* tetragonal CaAl2Se4 [I422]: ML-r²SCAN+rVV10 hole mass 0.84 m_e
* cubic CoSc2O4 [Fd-3m], neutral O monovacancy, O-rich regime: ML-DFT-r2SCAN defect formation energy 6.29 eV